{"compound": "AuZn (110) (Pm-3m) with a BaAu2O4 (100) (I41/a) overlayer", "method": "ML-r2SCAN+rVV10", "remark": "this method failed a lab check", "work of interfacial separation [J m-2]": 2.7}